Output of a DFT surrogate for real and hypothetical materials (not first-principles results).

Crystal; Functional; Remark; Elastic modulus (E) [GPa]
amorphous Co79P15Mo6; ML-r2SCAN; "a learned potential made the glass; the modulus is about 15% above a fully relaxed glass's"; 164
amorphous Bi59Ta25Nb16 oxide; ML-r2SCAN+rVV10; a learned potential made the glass; 60
glassy Mg20Ga9Se71; ML-r2SCAN+rVV10; a learned potential made the glass; 26
glassy C96H4 (2.949 g/cm3); ML-r2SCAN+rVV10; a learned potential made the glass; 635
glassy P19Sb22S50Te9; ML-r2SCAN+rVV10; a learned potential made the glass; 19
amorphous H59Si28Zr13 at 2.353 g/cm³; ML-r2SCAN+rVV10; a learned potential made the glass; 122
amorphous Sn51Zn22In15Ga12 oxide; ML-r2SCAN+rVV10; a learned potential made the glass; 119
glassy B72N28; ML-r2SCAN; "a learned potential made the glass; the modulus is about 15% above a fully relaxed glass's"; 212
glassy Si0.87Zr0.05Ba0.04B0.04O0.322N1.079; ML-r2SCAN+rVV10; a learned potential made the glass; 186
glassy 28.2B2O3-48.7MgO-14.1SiO2-9CaO (mol%); ML-r2SCAN+rVV10; a learned potential made the glass; 78
glassy La39Te61; ML-r2SCAN+rVV10; a learned potential made the glass; 38
melt-quenched amorphous Y61P31Si8; ML-r2SCAN; "a learned potential made the glass; the modulus is about 15% above a fully relaxed glass's"; 76
glassy 24.2La2O3-20.2Nb2O5-38.7HfO2-16.9Bi2O3 (mol%); ML-r2SCAN+rVV10; a learned potential made the glass; 81
glassy 85.7HfO2-5.8Al2O3-8.5CaO (mol%); ML-r2SCAN+rVV10; a learned potential made the glass; 143
glassy 72.4La2O3-27.6ZrO2 (mol%); ML-r2SCAN+rVV10; a learned potential made the glass; 84
glassy Si34As21Se28Te17; ML-r2SCAN+rVV10; a learned potential made the glass; 22
glassy Ge64In7Se29; ML-r2SCAN+rVV10; a learned potential made the glass; 55
amorphous Y51Zr32La17 oxide; ML-r2SCAN+rVV10; a learned potential made the glass; 113
amorphous Si80Lu14P6 oxynitride with 13% N; ML-r2SCAN+rVV10; a learned potential made the glass; 85
glassy As16In12Se48Te24; ML-r2SCAN+rVV10; a learned potential made the glass; 20
glassy 39SiO2-31SrO-30ZrO2 (mol%); ML-r2SCAN+rVV10; a learned potential made the glass; 76
glassy 39.4Al2O3-18.1Nb2O5-25.2MgO-17.3HfO2 (mol%); ML-r2SCAN+rVV10; a learned potential made the glass; 129
glassy 37.9Sc2O3-57.1HfO2-5La2O3 (mol%); ML-r2SCAN+rVV10; a learned potential made the glass; 136
glassy Ge17Se74S9; ML-r2SCAN+rVV10; a learned potential made the glass; 12
melt-quenched amorphous Ti78Hf20P2; ML-r2SCAN; "a learned potential made the glass; the modulus is about 15% above a fully relaxed glass's"; 87
amorphous La59Te31Ti10 oxide; ML-r2SCAN+rVV10; a learned potential made the glass; 62
glassy 58TiO2-23MgO-19HfO2 (mol%); ML-r2SCAN+rVV10; a learned potential made the glass; 129
glassy 57.5TiO2-13.1In2O3-11.9Ga2O3-17.5SiO2 (mol%); ML-r2SCAN+rVV10; a learned potential made the glass; 106
glassy Ga15Se69Te16; ML-r2SCAN+rVV10; a learned potential made the glass; 18
amorphous As25La35Si7Te33; ML-r2SCAN+rVV10; a learned potential made the glass; 40
glassy 64.9ZnO-19.5ZrO2-8.1Al2O3-7.6WO3 (mol%); ML-r2SCAN+rVV10; a learned potential made the glass; 100
glassy B52N48 (2.717 g/cm3); ML-r2SCAN+rVV10; a learned potential made the glass; 343